These calculated values have been blurred a little, so none is exact.

The entry for the point defect C_O in hexagonal La2O3 (remark: the host may rearrange around C_O(+4)) records the approximate HSE06 hybrid DFT metastable charge-state transition level (4+/3+) referenced to the VBM as about 2.8 eV.
What does approximate r2SCAN meta-GGA give for the metastable charge-state transition level (0/-) referenced to the VBM of Ga on Cd's site next to a vacancy of Cd in zinc-blende CdTe (F-43m)? 0.68 eV.
Note that the approximate r2SCAN meta-GGA metastable charge-state transition level (3+/2+) referenced to the VBM for the N_O-F_O complex in polar orthorhombic HfO2 (Pca21, no. 29) is about 0.58 eV.
If approximate r2SCAN meta-GGA is used for the Si_Hf-F_O complex in hafnon (HfSiO4), the resulting metastable charge-state transition level (-/2-) referenced to the VBM is 6.52 eV.
What does approximate PBE0 give for the metastable charge-state transition level (0/-) referenced to the VBM of Hf vacancy in HfSiO4 (I41/amd)? 2.04 eV.
Approximate r2SCAN meta-GGA predicts the metastable charge-state transition level (+/0) referenced to the VBM for the H_i-Re_W complex in 2H-WS2 (P63/mmc, no. 194) to be 0.22 eV.
